ML-r2SCAN meta-GGA gives CaCd7O8 (P3m1) a rigidity modulus of 16.2 GPa.
ML-r2SCAN+rVV10 gives GeH3CO2 (Pm) a rigidity modulus of 11.5 GPa.
ML-r2SCAN meta-GGA gives HoSc8Mn4Pt9 (I4/mmm) a rigidity modulus of 47.1 GPa.
ML-r2SCAN meta-GGA predicts that La2IrGa2 (C2/m) has a rigidity modulus of 22.3 GPa.
ML-r2SCAN meta-GGA predicts that ZnAlAsS (I212121) has a rigidity modulus of 38.8 GPa.
ML-r2SCAN+D4 gives Zr2O4(CO2) (P-1) a rigidity modulus of 59 GPa.
ML-r2SCAN meta-GGA gives Ta8C7N (I41md) a rigidity modulus of 223 GPa.
ML-r2SCAN meta-GGA gives Ni6IrCu (Fm-3m) a rigidity modulus of 103 GPa.